Rb$_{2}$Te$_{3}$(1$\bar{2}$1) (P1, No. 1), from the bulk band edges | ML-HSE | ionization potential 4.31 eV
Na$_{2}$Sc$_{2}$ZrS$_{6}$(20$\bar{3}$) (C2/m, No. 12), from the bulk band edges | ML-HSE | ionization potential 6.03 eV
Rb3Al2P3 (P21/m), (10-1) surface, from the bulk band edges | ML-r²SCAN | ionization potential 2.42 eV
AgCrP$_{2}$O$_{7}$(100) (P2$_{1}$, No. 4), from the bulk band edges | ML-r2SCAN+U | ionization potential 7.32 eV
C$_{14}$H$_{16}$Np$_{2}$O$_{8}$Cd(120) (P$\bar{1}$, No. 2), from the bulk band edges | ML-HSE | ionization potential 6.48 eV
CuPtF$_{6}$·4H$_{2}$O(111) (P2$_{1}$/c, No. 14), from the bulk band edges | ML-r2SCAN+rVV10 | ionization potential 6.89 eV
Na$_{3}$NbO$_{4}$(10$\bar{1}$) (P2/c, No. 13), from the bulk band edges | ML-r²SCAN | ionization potential 5.56 eV
CuPdCr$_{2}$O$_{8}$(112) (C2/m, No. 12), from the bulk band edges | ML-HSE | ionization potential 7.90 eV
ZnLa$_{2}$O$_{4}$(101) (Pnma, No. 62), from the bulk band edges | ML-r²SCAN | ionization potential 4.97 eV
BeSiSb$_{2}$(110) (I$\bar{4}$2d, No. 122), from the bulk band edges | ML-r2SCAN+rVV10 | ionization potential 4.84 eV
BiAlS3 (P213), (100) surface, from the bulk band edges | ML-r²SCAN | ionization potential 6.30 eV
orthorhombic Ba3GaPS7 (Pnma, #62), (010)-oriented surface, from the bulk band edges | ML-HSE | ionization potential 5.79 eV